Machine-learning estimates, not calculations

Formula, Symmetry, System, Method, Remark, Result
hexagonal lanthanum sesquioxide, -, complex of a Co interstitial and a N interstitial, ML-estimated DFT-HSE06, -, "complex binding energy ((Co(i)-N(i)) (q = +4) formed from Co(i) (q = +2) + N(i) (q = +2), positive if bound) -0.16 eV"
diamond (carbon), -, complex of a substitutional Be dopant and a substitutional Li dopant, ML-DFT-HSE06, shallow levels aren't counted, E(2−/3−) - E_VBM 4.58 eV
rutile tin(IV) oxide, P42/mnm, complex of Sn-site Cu and Sn-site Ti, estimated DFT-HSE06, -, "complex binding energy (neutral defects, positive if bound) 0.65 eV"
anatase (titanium(IV) oxide), -, complex of Ti-site Al and Ti-site Li, ML-predicted DFT-HSE06, -, "complex binding energy ((Al(Ti)-Li(Ti)) (q = -2) formed from Al(Ti) (q = -1) + Li(Ti) (q = -1), positive if bound) 0.35 eV"
wurtzite zinc monoxide, P63mc, complex of Zn-site Al and O-site N, ML-estimated DFT-HSE06, -, "complex binding energy ((Al(Zn)-N(O)) (q = +1) formed from Al(Zn) (q = +1) + N(O) (q = 0), positive if bound) 0.03 eV"
zinc blende Si0.5Ge0.5, -, "complex of Si-site P and a Cr interstitial, alloy with ordered site occupancy", ML-estimated DFT-HSE06, -, "complex binding energy ((P(Si)-Cr(i)) (q = 0) formed from P(Si) (q = +1) + Cr(i) (q = 0) + e⁻, positive if bound) 0.37 eV"
monoclinic zirconium(IV) oxide, -, complex of a Cr interstitial and a H interstitial, ML-DFT-HSE06, shallow levels aren't counted, E(0/−) - E_VBM 4.35 eV
rock salt zirconium(III) nitride, Fm-3m, vacancy-assisted diffusion of substitutional Pd on Zr sites, estimated DFT-r2SCAN, -, migration barrier 3.33 eV
wurtzite gallium mononitride, -, complex of Ga-site Cu and a Fe interstitial, ML-DFT-HSE06, -, "complex binding energy (Fermi level at the valence band maximum, positive if bound) 1.81 eV"
tetragonal tin(II) oxide, P4/nmm, "Br(i) diffusion, singly positive", estimated DFT-r2SCAN, -, migration barrier 0.84 eV
zinc blende boron monoarsenide, F-43m, "Ge(i) diffusion, doubly positive", ML-DFT-r2SCAN, -, migration barrier 2.12 eV
quartz (silicon(IV) oxide), P3221, complex of Si-site Nb and Si-site P, surrogate DFT-HSE06, shallow levels aren't counted, E(+/0) - E_VBM 4.67 eV